Machine-learning estimates, not calculations

1. alpha-Al2O3 (space group R-3c), F on O's site next to Nb on Al's site: ML-hybrid DFT (HSE06) E_bind (isolated defects minus complex) for F_O′ + Nb_Al′ -> (F_O–Nb_Al)′′ 2.02 eV
2. tetragonal hafnium silicate (HfSiO4) (space group I41/amd, #141), defect pair of beryllium at the silicon position and aluminum at the hafnium position: estimated hybrid DFT (HSE06) E_bind (isolated defects minus complex) for Al_Hf^{×} + Be_Si^{×} -> (Al_Hf–Be_Si)^{×} 1.25 eV
3. zinc-blende Si0.5Ge0.5, defect pair of palladium at the germanium position and carbon at the germanium position, an ordered alloy: ML-estimated hybrid DFT (HSE06) E_bind (isolated defects minus complex) for neutral defects 0.25 eV
4. β-Ga2O3 (space group C2/m), N on O's site next to interstitial F: ML-predicted hybrid DFT (HSE06) E_bind (isolated defects minus complex) for neutral defects 1.33 eV
5. indium phosphide (InP), defect pair of oxygen at the phosphorus position and gallium at the indium position: ML-estimated hybrid DFT (HSE06) E_bind (isolated defects minus complex) for Ga_In^{×} + O_P^{•} -> (Ga_In–O_P)^{•} 0.2 eV
6. zinc oxide (ZnO), defect pair of chlorine in an interstitial position and silicon at the zinc position: ML-estimated hybrid DFT (HSE06) E_bind (isolated defects minus complex) for neutral defects -1.17 eV
7. zinc-blende GaSb (space group F-43m), Si on Ga's site next to interstitial K: estimated hybrid DFT (HSE06) E_bind (isolated defects minus complex) for Si_Ga^{•} + K_i^{•} -> (Si_Ga–K_i)^{••} -0.23 eV
8. silicon (Si), defect pair of sodium in an interstitial position and substitutional arsenic: ML-estimated hybrid DFT (HSE06) E_bind (isolated defects minus complex) for As_Si^{•} + Na_i^{•} -> (As_Si–Na_i)^{••} -0.46 eV
9. 4H-silicon carbide, defect pair of arsenic at the carbon position and aluminum at the silicon position: surrogate hybrid DFT (HSE06) E_bind (isolated defects minus complex) for neutral defects 3.51 eV
10. gallium arsenide (GaAs), defect pair of selenium at the arsenic position and germanium at the gallium position: estimated hybrid DFT (HSE06) E_bind (isolated defects minus complex) for Ge_Ga^{•} + Se_As^{•} -> (Ge_Ga–Se_As)^{••} -0.54 eV
11. monoclinic HfO2 (space group P21/c), Sn on Hf's site next to interstitial H: estimated hybrid DFT (HSE06) E_bind (isolated defects minus complex) for Sn_Hf^{×} + H_i′ -> (Sn_Hf–H_i)′ 0.41 eV
12. cubic boron nitride (BN) (space group F-43m, #216), defect pair of yttrium at the boron position and sulfur at the nitrogen position: ML-estimated hybrid DFT (HSE06) E_bind (isolated defects minus complex) for S_N^{•} + Y_B^{•} -> (S_N–Y_B)^{••} -0.41 eV
13. hexagonal lanthanum oxide (space group P-3m1, #164), defect pair of an oxygen self-interstitial and molybdenum at the lanthanum position: ML-hybrid DFT (HSE06) E_bind (isolated defects minus complex) for neutral defects 2.94 eV
14. alpha-quartz germanium dioxide, defect pair of potassium at the germanium position and hafnium at the germanium position: surrogate hybrid DFT (HSE06) E_bind (isolated defects minus complex) for neutral defects 0.91 eV
15. wurtzite AlN (space group P63mc), In on Al's site next to Mg on Al's site: estimated hybrid DFT (HSE06) E_bind (isolated defects minus complex) for neutral defects 0 eV
16. diamond (carbon), defect pair of a carbon self-interstitial and substitutional antimony: ML-estimated hybrid DFT (HSE06) E_bind (isolated defects minus complex) for E_F at the VBM 0.63 eV
17. cubic calcium fluoride (CaF2) (space group Fm-3m, #225), defect pair of titanium at the calcium position and carbon at the fluorine position: estimated hybrid DFT (HSE06) E_bind (isolated defects minus complex) for neutral defects 4.04 eV
18. magnesium oxide (MgO), defect pair of a vacant magnesium site and silver at the magnesium position: ML-predicted hybrid DFT (HSE06) E_bind (isolated defects minus complex) for neutral defects 1.04 eV
19. gallium nitride (GaN), defect pair of yttrium at the gallium position and manganese at the gallium position: ML-predicted hybrid DFT (HSE06) E_bind (isolated defects minus complex) for neutral defects 0.24 eV
20. diamond-cubic Ge (space group Fd-3m), Zn on Ge's site next to interstitial O: surrogate hybrid DFT (HSE06) E_bind (isolated defects minus complex) for Zn_Ge′′ + O_i^{×} -> (Zn_Ge–O_i)′′ 0.03 eV
21. monoclinic zirconia, defect pair of arsenic at the zirconium position and aluminum at the zirconium position: surrogate hybrid DFT (HSE06) E_bind (isolated defects minus complex) for Al_Zr^{•} + As_Zr^{•} -> (Al_Zr–As_Zr)^{••} 0.42 eV
22. bixbyite indium oxide, defect pair of tellurium at the oxygen position and tin at the indium position: ML-estimated hybrid DFT (HSE06) E_bind (isolated defects minus complex) for Sn_In^{•} + Te_O^{×} -> (Sn_In–Te_O)^{•} 0.07 eV
23. C-type yttrium oxide, defect pair of a vacant oxygen site and copper at the yttrium position: ML-predicted hybrid DFT (HSE06) E_bind (isolated defects minus complex) for Cu_Y^{×} + Va_O^{••} -> (Cu_Y–Va_O)^{••} 1.4 eV
24. 2H-WS2 (space group P63/mmc), Fe on W's site next to Nb on W's site: surrogate hybrid DFT (HSE06) E_bind (isolated defects minus complex) for E_F at the CBM -1.12 eV
25. orthorhombic disilicon dinitride oxide (Si2N2O) (space group Cmc21, #36), defect pair of phosphorus at the silicon position and gallium at the silicon position: ML-hybrid DFT (HSE06) E_bind (isolated defects minus complex) for neutral defects 5.61 eV
26. alpha-tin monoxide, defect pair of fluorine in an interstitial position and germanium at the tin position: estimated hybrid DFT (HSE06) E_bind (isolated defects minus complex) for Ge_Sn^{×} + F_i^{•} -> (Ge_Sn–F_i)^{•} 0.11 eV
27. 2H-WSe2 (space group P63/mmc), Ti on W's site next to a vacancy of Se: ML-predicted hybrid DFT (HSE06) E_bind (isolated defects minus complex) for neutral defects 0.38 eV
28. monoclinic ordered Hf0.5Zr0.5O2 (space group Pc, #7), defect pair of gallium at the oxygen position and cadmium at the hafnium position, an ordered alloy: ML-estimated hybrid DFT (HSE06) E_bind (isolated defects minus complex) for Cd_Hf′′ + Ga_O^{•} -> (Cd_Hf–Ga_O)′ 1.46 eV
29. InGaZnO4 (space group P2/m), B on Zn's site next to Lu on In's site, an ordered alloy: ML-estimated hybrid DFT (HSE06) E_bind (isolated defects minus complex) for B_Zn^{•} + Lu_In^{×} -> (B_Zn–Lu_In)^{•} 0.14 eV
30. 2H-molybdenum disulfide (space group P63/mmc, #194), defect pair of oxygen at the sulfur position and magnesium at the molybdenum position: estimated hybrid DFT (HSE06) E_bind (isolated defects minus complex) for E_F at the CBM 0.49 eV
31. ceria (CeO2) (space group Fm-3m, #225), defect pair of copper in an interstitial position and silicon at the cerium position: ML-predicted hybrid DFT (HSE06) E_bind (isolated defects minus complex) for Si_Ce^{•} + Cu_i^{••} -> (Si_Ce–Cu_i)^{•••} 1.03 eV
32. cubic BAs (space group F-43m), La on B's site next to N on As's site: estimated hybrid DFT (HSE06) E_bind (isolated defects minus complex) for La_B^{×} + N_As′ -> (La_B–N_As)′ 1.49 eV